CrSe2 (space group Cmce) | ML-r²SCAN+rVV10 | real part ε1 of the complex permittivity for 633 nm light: 5.9
V12Zn3Al (space group Pmmm, No. 47) | ML-r2SCAN meta-GGA | real part ε1 of the complex permittivity for 633 nm light: -2.0
ScHf4Zr3N8 (space group R-3m) | ML-r2SCAN meta-GGA | real part ε1 of the complex permittivity for 633 nm light: -13.9
Ir3ZnGa2 (space group P4/mmm, No. 123) | ML-r2SCAN meta-GGA | real part ε1 of the complex permittivity for 633 nm light: 2.8
Sc4Al3Zn2Ni (space group C2/c, No. 15) | ML-r2SCAN meta-GGA | real part ε1 of the complex permittivity for 633 nm light: -3.3
La2Au3Sb (space group Pmm2, No. 25) | ML-r2SCAN meta-GGA | real part ε1 of the complex permittivity for 633 nm light: 2.3
Ca2La2Ga4Si4Rh (space group Pm) | ML-r2SCAN meta-GGA | real part ε1 of the complex permittivity for 633 nm light: 5.0
Ni4Cu4Ag (space group P-1, No. 2) | ML-r2SCAN meta-GGA | real part ε1 of the complex permittivity for 633 nm light: -10.0
W4Ta3Cr (space group P4/mmm, No. 123) | ML-r2SCAN meta-GGA | real part ε1 of the complex permittivity for 633 nm light: -1.7
Ca5NiPdRu (space group R-3m) | ML-r2SCAN meta-GGA | real part ε1 of the complex permittivity for 633 nm light: -5.4
Mn3VTe8 (space group R-3m, No. 166) | ML-r²SCAN+rVV10 | real part ε1 of the complex permittivity for 633 nm light: 3.8
CaMg4Rh5 (space group P4/mmm) | ML-r2SCAN meta-GGA | real part ε1 of the complex permittivity for 633 nm light: -6.4